Within ML-r2SCAN+D3, amorphous Ge25Ga13Se43Te19 (remark: a learned potential made the glass) is found to have a predicted gap without tail states of 1.36 eV.
Within ML-HSE06, amorphous Al98Ti2 oxide (remark: a learned potential made the glass) is found to have a predicted gap with tail states of 4.84 eV.
Within ML-HSE06, amorphous Al29Sc5.9Si4.3O60.9 (remark: a learned potential made the glass) is found to have a predicted gap with tail states of 5.44 eV.
amorphous Sb63Si37 oxynitride with 11% N was studied in ML-r2SCAN (remark: a learned potential made the glass), where its predicted gap with tail states equals 2.64 eV.
Within ML-r2SCAN, amorphous Si85Ta15 oxide (remark: a learned potential made the glass) is found to have a predicted gap with tail states of 4.47 eV.
amorphous GaGeS (atomic ratio Ga:Ge:S = 11:21:68) was studied in ML-HSE06 (remark: a learned potential made the glass), where its predicted gap without tail states equals 2.82 eV.
Within ML-r2SCAN, amorphous Sr56Si44 oxynitride with 11% N (remark: a learned potential made the glass) is found to have a predicted gap with tail states of 3.33 eV.
Within ML-r2SCAN+D3, amorphous GeSbS (atomic ratio Ge:Sb:S = 16:16:68) (remark: a learned potential made the glass) is found to have a predicted gap without tail states of 2.14 eV.
amorphous Ag66Ta27Y7 oxynitride with 20% N was studied in ML-HSE06 (remark: a learned potential made the glass), where its predicted gap with tail states equals 2.97 eV.
amorphous Si26.6Ba11.9O54.1N7.4 was studied in ML-HSE06 (remark: a learned potential made the glass), where its predicted gap with tail states equals 4.56 eV.
amorphous SiS (atomic ratio Si:S = 11:89) was studied in ML-HSE06 (remark: a learned potential made the glass), where its predicted gap without tail states equals 3.42 eV.
Within ML-HSE06, amorphous As12Sb4Se84 (remark: a learned potential made the glass) is found to have a predicted gap without tail states of 2.03 eV.
amorphous Si20.5Mg13.6Ti3.8O62.1 was studied in ML-r2SCAN (remark: a learned potential made the glass), where its predicted gap with tail states equals 3.20 eV.
Within ML-HSE06, amorphous GaGeAsTe (atomic ratio Ga:Ge:As:Te = 14:27:24:35) (remark: a learned potential made the glass) is found to have a predicted gap without tail states of 1.45 eV.
amorphous Si18.7Sr13.6Al6.6O61 was studied in ML-r2SCAN (remark: a learned potential made the glass), where its predicted gap with tail states equals 4.32 eV.
Within ML-r2SCAN, amorphous Se63Ta19Al18 oxynitride with 30% N (remark: a learned potential made the glass) is found to have a predicted gap with tail states of 2.28 eV.
amorphous Si20.1Y9.5Ti3.2La2.5O64.7 was studied in ML-HSE06 (remark: a learned potential made the glass), where its predicted gap with tail states equals 4.88 eV.
amorphous GeAsTeSe (atomic ratio Ge:As:Te:Se = 29:36:14:21) was studied in ML-r2SCAN+D3 (remark: a learned potential made the glass), where its predicted gap without tail states equals 1.21 eV.
Within ML-r2SCAN, amorphous Si20.4Sc19.6O39.6N20.4 (remark: a learned potential made the glass) is found to have a predicted gap with tail states of 3.14 eV.
Within ML-HSE06, amorphous Mg26.7Si18.5O36.7N18.1 (remark: a learned potential made the glass) is found to have a predicted gap with tail states of 3.95 eV.
Within ML-HSE06, amorphous GaGeAsSb (atomic ratio Ga:Ge:As:Sb = 60:11:14:15) (remark: a learned potential made the glass) is found to have a predicted gap without tail states of 1.68 eV.
Within ML-HSE06, amorphous Sb24Ge9S67 (remark: a learned potential made the glass) is found to have a predicted gap without tail states of 2.46 eV.
Within ML-r2SCAN, amorphous Si16.8La13.9Al5.9O63.4 (remark: a learned potential made the glass) is found to have a predicted gap with tail states of 4.50 eV.
Within ML-HSE06, amorphous GaGeSiTeS (atomic ratio Ga:Ge:Si:Te:S = 18:24:9:27:22) (remark: a learned potential made the glass) is found to have a predicted gap without tail states of 1.77 eV.